compound; symmetry; system; method; remark; result
CaIrGa3; I41md; -; ML-r2SCAN+rVV10; -; K_0 90 GPa
MnTeS; R3m; -; ML-HSE06; -; predicted band-gap energy 0.00 eV
hexagonal Ta2AlC(0001)/cubic C(100), fit 3; -; -; ML-r2SCAN+rVV10 with HSE06 band edges; this method failed a lab check; n-SBH 4.20 eV
TaC/AlSb(001) interface; -; -; ML-r2SCAN with HSE06 band edges; this method failed a lab check; n-SBH 0.87 eV
WMoS4; Cmm2; Fe on W's site, in the growth that favours it most; ML-r2SCAN+rVV10 with HSE06 band edges; further charges may be stable; defect formation energy at mid-gap 2.00 eV
NiV2O4(SO3)2; P-1; -; ML-r2SCAN+U; -; average electron effective mass 5.5 m_0
MgAl3Pt6; Pmmm; -; ML-r2SCAN; -; shear elastic modulus 80 GPa
TaN(10-11) (P-62m)/orthorhombic Rh2O3(100); -; -; ML-r2SCAN+rVV10 with HSE06 band edges; this method failed a lab check; n-SBH 0.98 eV
FrRb2Mg6Si6Sb3As10(01-1) slab; P-1; from the bulk band edges; ML-r2SCAN; -; E_vac − E_VBM 4.09 eV
cubic NdTe(100)/tetragonal RbAlF4(001); -; -; ML-r2SCAN+rVV10 with HSE06 band edges; "this method failed a lab check; 4f levels left out"; n-SBH 4.73 eV
monolayer MoTe2 on Re(0001); -; -; ML-r2SCAN+rVV10 with HSE06 band edges; this method failed a lab check; n-SBH 0.60 eV
Al2CdS4; C2/m; -; ML-r2SCAN; -; electronic dielectric permittivity ε_el (r2SCAN meta-GGA) 5.60